Estimated by a model fitted to DFT

Compound	Space group	System	Method	Result
bixbyite indium oxide	Ia-3	complex of a manganese substitutional on indium and a fluorine substitutional on oxygen	estimated HSE06 hybrid DFT	association energy (energy cost of separating the pair) for (F_O–Mn_In)[+3] from F_O[+1] + Mn_In[+2] -0.77 eV
alpha-alumina	R-3c	complex of potassium in an interstitial position and a lithium substitutional on aluminum	surrogate HSE06 hybrid DFT	association energy (energy cost of separating the pair) for EF at midgap 1.49 eV
wurtzite zinc oxide	P63mc	complex of copper in an interstitial position and a lithium substitutional on zinc	surrogate HSE06 hybrid DFT	association energy (energy cost of separating the pair) for (Li_Zn–Cu_i)[0] from Li_Zn[-1] + Cu_i[+1] 1.06 eV
anatase TiO2	I41/amd	Ba on Ti's site next to Mn on Ti's site	ML-HSE06 hybrid DFT	association energy (energy cost of separating the pair) for (Ba_Ti–Mn_Ti)[+2] from Ba_Ti[+1] + Mn_Ti[+1] 0.29 eV
zinc-blende aluminum arsenide	F-43m	complex of a silicon substitutional on aluminum and a hafnium substitutional on aluminum	ML-estimated HSE06 hybrid DFT	association energy (energy cost of separating the pair) for (Hf_Al–Si_Al)[+2] from Hf_Al[+1] + Si_Al[+1] -0.29 eV
wurtzite AlN	P63mc	La on Al's site next to Sn on Al's site	surrogate HSE06 hybrid DFT	association energy (energy cost of separating the pair) for (La_Al–Sn_Al)[+2] from La_Al[+1] + Sn_Al[+1] -0.3 eV
wurtzite gallium nitride	-	complex of a lanthanum substitutional on gallium and a calcium substitutional on gallium	ML-predicted HSE06 hybrid DFT	association energy (energy cost of separating the pair) for (Ca_Ga–La_Ga)[+1] from Ca_Ga[0] + La_Ga[+1] 0.26 eV
polar orthorhombic hafnium oxide	Pca21	complex of a titanium substitutional on hafnium and a tantalum substitutional on hafnium	ML-HSE06 hybrid DFT	association energy (energy cost of separating the pair) for neutral pair from neutral constituents 1.26 eV
β-silicon nitride	-	complex of a tellurium substitutional on nitrogen and a scandium substitutional on silicon	ML-estimated HSE06 hybrid DFT	association energy (energy cost of separating the pair) for (Sc_Si–Te_N)[0] from Sc_Si[-1] + Te_N[+1] 0.96 eV
CuAu-I ordered InGaAs2	P-4m2	complex of a zinc substitutional on gallium and a tin substitutional on gallium, alloy in an ordered configuration	ML-HSE06 hybrid DFT	association energy (energy cost of separating the pair) for EF at midgap 0.26 eV
HZO	Pc	complex of a strontium substitutional on zirconium and a strontium substitutional on hafnium, alloy in an ordered configuration	ML-estimated HSE06 hybrid DFT	association energy (energy cost of separating the pair) for neutral pair from neutral constituents 0.89 eV
rhombohedral LaAlO3	R-3c	Li on La's site next to Sn on La's site	ML-estimated HSE06 hybrid DFT	association energy (energy cost of separating the pair) for (Li_La–Sn_La)[-1] from Li_La[-2] + Sn_La[+1] 0.5 eV